# Values estimated by a neural network for materials that may not exist (not calculations)

Calculations on BaTi₂O₅ (Pmmn, #59) with ML-r2SCAN+U yield an electron band mass of 1.49 m₀.

With ML-r2SCAN, we obtain for Pd with Sc in solid solution (600 K) a Gibbs energy of GB segregation of -0.07 eV.

Calculations on HgBeS₂ (Cm, #8) with ML-r2SCAN and r2SCAN+rVV10 yield a static dielectric constant ε0 of 14.2.

With ML-HSE06+SOC, we obtain for AlAs/Cd₀.₁₂₅Mg₀.₈₇₅Se₀.₉₃₇₅Te₀.₀₆₂₅ on a (110) InP substrate (remark: this method failed a lab check) a band offset VBM(AlAs) − VBM(Cd₀.₁₂₅Mg₀.₈₇₅Se₀.₉₃₇₅Te₀.₀₆₂₅) of 1.18 eV.

With ML-HSE06 with spin-orbit coupling where it matters, over all directions, we obtain for ZnGa₂SnP₄ (I4̄2m, #121) an electron band mass of 0.31 m₀.

With ML-HSE06, we obtain for the NaAgGa₂S₄ (100) surface (I4̄, #82) (from the bulk band edges) an IP of 7.10 eV.

Calculations on Ra(H₂PO₂)₂ (Pbca, #61) with ML-r2SCAN+rVV10 (remark: without LO-TO splitting) yield an ω_max(Γ) of 2503 cm^-1.

With ML-HSE06, we obtain for CaGa₂FeSe₆ (P1̄, #2) a heat of formation of -0.85 eV atom⁻¹.